Crystal  Space group  System  Theory  Impurity solution energy relative to its pure element [eV]
monoclinic Bi  C2/m  dilute-limit La incorporation  ML-r2SCAN+rVV10  -1.79